the interface between a-Y$_{0.9}$Nd$_{0.1}$O$_{1.09}$N$_{0.27}$ and SiGe was studied in ML-r2SCAN with hybrid band edges (remark: a learned potential made the glass; this method failed a lab check; 4f levels left out), where its conduction band offset (CBO, Y$_{0.9}$Nd$_{0.1}$O$_{1.09}$N$_{0.27}$ minus SiGe) equals 1.5 eV.
Within ML-r2SCAN with hybrid band edges, the interface between a-InBO$_{3}$ and monolayer MoS$_{2}$ (remark: a learned potential made the glass; this method failed a lab check) is found to have a conduction band offset (CBO, InBO$_{3}$ minus MoS$_{2}$) of 0.3 eV.
Within ML-r2SCAN with hybrid band edges, amorphous Pr0.8Al0.2O1.5 on GaN (remark: a learned potential made the glass; this method failed a lab check; 4f levels left out) is found to have a conduction band offset (CBO, Pr$_{0.8}$Al$_{0.2}$O$_{1.5}$ minus GaN) of 1.7 eV.
amorphous BYO3 on InGaSb2 was studied in ML-r2SCAN with hybrid band edges (remark: a learned potential made the glass; this method failed a lab check), where its conduction band offset (CBO, BYO$_{3}$ minus InGaSb$_{2}$) equals 3.6 eV.
Within ML-r2SCAN with hybrid band edges, amorphous In0.7Ti0.3O1N0.43 on GaN (remark: a learned potential made the glass; this method failed a lab check) is found to have a conduction band offset (CBO, In$_{0.7}$Ti$_{0.3}$O$_{1}$N$_{0.43}$ minus GaN) of -0.9 eV.
Within ML-r2SCAN with hybrid band edges, the interface between a-Sc$_{0.7}$Si$_{0.3}$O$_{1.65}$ and InAlAs$_{2}$ (remark: a learned potential made the glass; this method failed a lab check) is found to have a conduction band offset (CBO, Sc$_{0.7}$Si$_{0.3}$O$_{1.65}$ minus InAlAs$_{2}$) of 2.2 eV.
the interface between a-Al$_{0.5}$Zr$_{0.5}$O$_{1.5}$N$_{0.17}$ and 4H-SiC was studied in ML-r2SCAN with hybrid band edges (remark: a learned potential made the glass; this method failed a lab check), where its conduction band offset (CBO, Al$_{0.5}$Zr$_{0.5}$O$_{1.5}$N$_{0.17}$ minus 4H-SiC) equals 0.5 eV.
the interface between a-Be$_{0.8}$Ti$_{0.2}$O$_{1.2}$ and monolayer MoTe$_{2}$ was studied in ML-r2SCAN with hybrid band edges (remark: a learned potential made the glass; this method failed a lab check), where its conduction band offset (CBO, Be$_{0.8}$Ti$_{0.2}$O$_{1.2}$ minus MoTe$_{2}$) equals 1.5 eV.